Learned estimates of DFT results for materials that may not exist (not calculations):

Calculations on the point defect Va_N⁰ in trigonal ordered Hf0.5Ti1.5N (P-3m1) (N-rich growth conditions) with ML-r²SCAN yield a formation energy E_f of 4.27 eV.

Calculations on the point defect Va_Ge⁰ in orthorhombic germanium(II) sulfide (Cmcm) (Ge-rich growth conditions) with ML-r2SCAN+rVV10 yield a formation energy E_f of 0.97 eV.

Calculations on the point defect Va_S⁰ in orthorhombic PtSiS (Pmn2_1) (S-rich growth conditions) with ML-r²SCAN yield a formation energy E_f of 3.50 eV.

Calculations on the point defect Va_Bi⁰ in hexagonal Cs3PrNiBi2 (P6_3/mmc) (Bi-rich growth conditions) with ML-r2SCAN+rVV10 yield a formation energy E_f of 3.16 eV.

With ML-r2SCAN+rVV10, we obtain for the point defect Va_Te⁰ in monoclinic LiSn2Te3 (C2/m) (Te-rich growth conditions) a formation energy E_f of 1.03 eV.

With ML-r²SCAN, we obtain for the point defect Va_Ca⁰ in hexagonal Ca2Y3B4Pd30Au (P-6m2) (Ca-rich growth conditions) a formation energy E_f of 4.05 eV.

Calculations on the point defect Va_Bi⁰ in orthorhombic LaBiSe3 (Cmcm) (Bi-rich growth conditions) with ML-r2SCAN+rVV10 yield a formation energy E_f of 2.90 eV.

Calculations on the point defect Va_O⁰ in rhombohedral K3CaIrO6 (R-3c) (O-rich growth conditions) with ML-r²SCAN yield a formation energy E_f of 0.92 eV.

Calculations on the point defect Va_Cu⁰ in tetragonal LiTlCuInS4 (I-4) (Cu-rich growth conditions) with ML-r²SCAN yield a formation energy E_f of 1.16 eV.

With ML-r²SCAN, we obtain for the point defect Va_Ir⁰ in hexagonal MgCo6Ir4 (P-6m2) (Ir-rich growth conditions) a formation energy E_f of 1.36 eV.

With ML-r2SCAN+rVV10, we obtain for the point defect Va_Te⁰ in monoclinic Sr3Mg3CdHg4Sb4Te5 (Cm) (Te-rich growth conditions) a formation energy E_f of 2.71 eV.

With ML-r²SCAN, we obtain for the point defect Va_N⁰ in orthorhombic CuHf2N3 (Immm) (N-rich growth conditions) a formation energy E_f of 2.51 eV.

With ML-r²SCAN, we obtain for the point defect Va_Ga⁰ in hexagonal Na8Ga2W3S6O10 (P6_3/mmc) (Ga-rich growth conditions) a formation energy E_f of 5.56 eV.

Calculations on the point defect Va_Cd⁰ in tetragonal Cd2SnGeP4 (I-4) (Cd-rich growth conditions) with ML-r2SCAN+rVV10 yield a formation energy E_f of 2.97 eV.

Calculations on the point defect Va_Mg⁰ in tetragonal KMg2Sb2 (P4/nmm) (Mg-rich growth conditions) with ML-r2SCAN+rVV10 yield a formation energy E_f of 1.71 eV.

Calculations on the point defect Va_Cs⁰ in monoclinic Cs3LaF7 (Cm) (Cs-rich growth conditions) with ML-r²SCAN yield a formation energy E_f of 6.09 eV.

Calculations on a neutral As vacancy in NaSrAs (P-62m) (As-rich) with ML-r²SCAN yield a formation energy E_f of 4.05 eV.

With ML-r²SCAN, we obtain for the point defect Va_Sr⁰ in orthorhombic Sr2ZnPd3O6 (Fmmm) (Sr-rich growth conditions) a formation energy E_f of 6.92 eV.

Calculations on the point defect Va_Co⁰ in rhombohedral ScCo3 (R-3m) (Co-rich growth conditions) with ML-r²SCAN yield a formation energy E_f of 1.39 eV.

Calculations on the point defect Va_Ag⁰ in cubic Ag2MnSi (Fm-3m) (Ag-rich growth conditions) with ML-r²SCAN yield a formation energy E_f of 0.00 eV.

Calculations on the point defect Va_S⁰ in orthorhombic AgSnTeS4 (Imma) (S-rich growth conditions) with ML-r2SCAN+rVV10 yield a formation energy E_f of 0.57 eV.

With ML-r2SCAN+rVV10, we obtain for the point defect Va_Si⁰ in orthorhombic barium metasilicate (Pnma) (Si-rich growth conditions) a formation energy E_f of 12.30 eV.

With ML-r²SCAN, we obtain for the point defect Va_Sc⁰ in orthorhombic ZrScRh6B4 (Pmmm) (Sc-rich growth conditions) a formation energy E_f of 3.24 eV.

With ML-r²SCAN, we obtain for the point defect Va_O⁰ in orthorhombic Sm3GeO (Imma) (O-rich growth conditions) a formation energy E_f of 6.46 eV.